Values estimated by a neural network for possibly hypothetical materials (not first-principles results):

formula; symmetry; system; method; remark; result
a-Ti0.36Ta0.27Si0.26Bi0.11O2.08; -; -; ML-r2SCAN meta-GGA; a learned potential made the glass; static dielectric constant 15.7
Cd2YCu3O6 (cadmium yttrium copper oxide); P4/mmm, tetragonal; -; ML-r2SCAN meta-GGA; without LO-TO splitting; top optical phonon 647 cm⁻¹
BaSrV4Zn2O14; P4bm, tetragonal; -; ML-HSE06 hybrid DFT; -; static permittivity 10.6
GaAl2P3 (gallium aluminum phosphide); Cc, monoclinic; Sr interstitial; an ML model of the study of a defect (r2SCAN, against HSE06's band edges); further charges may be stable; defect's formation energy in mid-gap, under the growth that favours it 4.02 eV
Ta2C/In2AsP (110) contact; -; -; ML-r2SCAN with HSE06 band edges; this method failed a lab check; electron barrier -0.22 eV
amorphous SiO2/HfO2 with an oxide layer of 50% Sm and 50% V; -; -; ML-r2SCAN meta-GGA; "a learned potential made the glass; this method failed a lab check; the HfO2 is largely crystalline"; threshold shift -0.288 V
a-SiO2/(Mo,Th)Ox/a-HfO2 (Mo:Th = 50:50 in the interlayer); -; -; ML-r2SCAN meta-GGA; "a learned potential made the glass; this method failed a lab check; the HfO2 is largely crystalline"; threshold shift -0.275 V
Rb2Al3SbO8(10-10); P6_3mc, hexagonal; -; ML-r2SCAN+U; -; ionization potential 4.63 eV
P63mc MoN(10-10) on Pnma LaYO3(110); -; -; ML-r2SCAN+rVV10 with HSE06 band edges; this method failed a lab check; electron barrier 2.83 eV
largely disordered RuSc/a-Al2O3, with 4.5 interfacial O atoms per nm²; -; -; ML-r2SCAN meta-GGA; "a learned potential made the glass; this method failed a lab check"; effective work function 3.55 eV
a-SiO2/a-HfO2 (Mo oxide layer, 10.9×10¹⁴ cations cm⁻²); -; -; ML-r2SCAN meta-GGA; "a learned potential made the glass; this method failed a lab check; the HfO2 is largely crystalline"; threshold shift -0.245 V
Sc2Ag2SeTe3; P-1, triclinic; -; ML-r2SCAN meta-GGA; -; static permittivity 24.6